Estimated by a model fitted to DFT

With estimated HSE06, we obtain for a manganese interstitial beside tin in place of one hafnium atom in baddeleyite-type HfO2 a binding energy in the neutral charge state of 0.28 eV.
With ML-estimated HSE06, we obtain for the first-neighbour pair formed by the Li_i defect and substitutional Ge on the Si site in 4H-SiC a binding energy for E_F pinned at the valence band's top of 0.12 eV.